Estimates, from a fitted model

Columns: ML-estimated enthalpy of formation [eV/atom]; ML-estimated hardness [GPa]; ML-estimated highest optical phonon frequency [wavenumbers]
Co8N: 0.00, 5.1, 524
AlTe2: -0.48, 1.23, 345
Ti2B: -0.57, 15.5, 614
NiRh5: 0.00, 1.15, 239
CoTe2O5: -1.19, 3.26, 777
RbI3: -0.86, 0.336, 166
VH2N: -0.44, 7.7, 1929
Mg2Mn3O8: -2.30, 10.1, 686
Li1.6In0.4: -0.21, 0.81, 374
MgAl2Pt: -0.74, 6.5, 367
Ga2N: -0.28, 6.1, 552
GeBi6S10: -0.34, 1.43, 335
RuS0.2Se1.8: -0.57, 11.6, 338
Gd2Fe2CuO7: -2.50, 8.6, 680
TaW2: -0.05, 8.1, 246
Y2Ir17: -0.22, 5.6, 219
Mn2HO4: -1.76, 9.1, 1707
Fe(BrO3)3: -0.25, 2.57, 890
MnCd [Pm-3m, #221]: 0.00, 1.54, 188
Sn3P: -0.12, 1.96, 220
Br3HgRb [Pnma]: -1.19, 0.386, 201
Cs7Li2Bi4Cl21: -1.71, 0.71, 302
K2Zr2Se3S2: -1.68, 2.03, 353
Cs3Hg2: -0.21, 0.436, 98.6
Ni5P3F: -0.77, 4.81, 463
KMg: 0.04, 0.452, 215
Tb2VGa: -0.35, 3.21, 213
H3GaN2: -0.36, 3.59, 2987
K2Fe3Cl8: -1.52, 0.97, 321
La2V2N3: -1.34, 8.3, 636
LuOF: -4.18, 6.7, 553
Ca(ClO3)2: -0.84, 1.55, 1061